## amorphous Ba67Ge24Nb9 oxide
ML-r²SCAN+rVV10 results
remark: a learned potential made the glass
formation energy E_f: -2.80 eV/atom

## amorphous Si0.69Hf0.31Ox
ML-r²SCAN+rVV10 results
remark: a learned potential made the glass
formation energy E_f: -3.16 eV/atom

## amorphous Ti61Si22La12Hf5 oxide
ML-r²SCAN+rVV10 results
remark: a learned potential made the glass
formation energy E_f: -3.32 eV/atom

## amorphous Ni93Bi7 oxide
ML-r²SCAN+rVV10 results
remark: a learned potential made the glass
formation energy E_f: -1.30 eV/atom

## amorphous Ti54Hf46 oxide
ML-r²SCAN+rVV10 results
remark: a learned potential made the glass
formation energy E_f: -3.50 eV/atom

## amorphous Ti44Ta34Zr22 oxide
ML-r²SCAN+rVV10 results
remark: a learned potential made the glass
formation energy E_f: -3.27 eV/atom

## amorphous Al0.85P0.09Co0.06
ML-DFT-r2SCAN results
remark: a learned potential made the glass
formation energy E_f: -0.05 eV/atom

## amorphous Mg0.75Te0.25O1.25
ML-r²SCAN+rVV10 results
remark: a learned potential made the glass
formation energy E_f: -2.38 eV/atom

## amorphous Si0.67La0.33O1.83
ML-r²SCAN+rVV10 results
remark: a learned potential made the glass
formation energy E_f: -3.27 eV/atom

## amorphous Zn0.5H0.35W0.15 (1.580 g/cm3)
ML-r²SCAN+rVV10 results
remark: a learned potential made the glass
formation energy E_f: 0.23 eV/atom

## amorphous Se0.61S0.39
ML-r²SCAN+rVV10 results
remark: a learned potential made the glass
formation energy E_f: 0.11 eV/atom

## amorphous Al0.84Ta0.11Hf0.05Ox
ML-r²SCAN+rVV10 results
remark: a learned potential made the glass
formation energy E_f: -3.23 eV/atom

## amorphous W0.51Mg0.33Al0.16
ML-DFT-r2SCAN results
remark: a learned potential made the glass
formation energy E_f: 0.32 eV/atom

## amorphous Si0.79Zr0.15B0.06Ox
ML-r²SCAN+rVV10 results
remark: a learned potential made the glass
formation energy E_f: -3.03 eV/atom

## amorphous Te0.43Ge0.31Sb0.26
ML-r²SCAN+rVV10 results
remark: a learned potential made the glass
formation energy E_f: 0.08 eV/atom

## amorphous Ti63Zr37 oxynitride with 41% N
ML-r²SCAN+rVV10 results
remark: a learned potential made the glass
formation energy E_f: -2.64 eV/atom

## amorphous hafnium silicon oxynitride (Hf0.88Si0.12O1.263N0.491)
ML-r²SCAN+rVV10 results
remark: a learned potential made the glass
formation energy E_f: -3.04 eV/atom

## amorphous Ta0.93La0.07Ox
ML-r²SCAN+rVV10 results
remark: a learned potential made the glass
formation energy E_f: -3.08 eV/atom

## amorphous As46Ga5Te49
ML-r²SCAN+rVV10 results
remark: a learned potential made the glass
formation energy E_f: 0.07 eV/atom

## amorphous W0.46B0.33Mo0.21
ML-DFT-r2SCAN results
remark: a learned potential made the glass
formation energy E_f: 0.05 eV/atom

## amorphous B0.83Co0.17
ML-DFT-r2SCAN results
remark: a learned potential made the glass
formation energy E_f: 0.06 eV/atom

## amorphous Ta0.56La0.23Al0.21O2.06
ML-r²SCAN+rVV10 results
remark: a learned potential made the glass
formation energy E_f: -3.26 eV/atom

## amorphous Hf0.42Ti0.31La0.27O1.86
ML-r²SCAN+rVV10 results
remark: a learned potential made the glass
formation energy E_f: -3.66 eV/atom

## amorphous In50Zn32Sn10Ge8 oxide
ML-r²SCAN+rVV10 results
remark: a learned potential made the glass
formation energy E_f: -1.72 eV/atom